# Estimates from a network trained on simulations for possibly hypothetical materials (not calculations)

crystal & symmetry & theory & unscreened plasma energy of free electrons [eV] \\
\hline
IrBe & P4/nmm & ML-r2SCAN & 7.85 \\
Co$_{4}$GdSi & P$\bar{6}$m2 & ML-r2SCAN & 3.74 \\